Values estimated by a neural network for materials that may not exist:

Nb$_{0.48}$Ta$_{0.35}$As$_{0.17}$ metallic glass was studied in ML-r²SCAN (remark: a learned potential made the glass), where its ε$_{s}$ equals 18.9.
Within ML-r²SCAN, Nb$_{3}$B$_{2}$ (P4/mbm) is found to have a bulk elastic modulus of 249 GPa.